Machine-learning estimates, not calculations

Task: estimate the ML-estimated hybrid DFT (HSE06) result for the (S_N + Ti_Ga) complex in wurtzite GaN in P6₃mc.
Answer: E_bind (energy released on pairing) for Fermi level at the conduction band minimum 0.29 eV

Task: estimate the surrogate hybrid DFT (HSE06) result for the (In_Hf + Crᵢ) complex in monoclinic HfO₂ in P2₁/c.
Answer: E_bind (energy released on pairing) for Fermi level in the middle of the gap 0.76 eV

Q: What does ML-estimated hybrid DFT (HSE06) give for the (Ta_Zr + Nᵢ) complex in monoclinic O₂Zr?
A: The E_bind (energy released on pairing) for Ta_Zr⁺¹ + Nᵢ⁺³ + h⁺ -> (Ta_Zr–Nᵢ)⁺⁵ is -0.2 eV.

Q: What does estimated hybrid DFT (HSE06) give for the (Ga_Hf + Hᵢ) complex in ordered Hf₀.₅Zr₀.₅O₂ in Pc (chemically ordered alloy)?
A: The E_bind (energy released on pairing) for Ga_Hf⁻¹ + Hᵢ⁺¹ -> (Ga_Hf–Hᵢ)⁰ is 0.61 eV.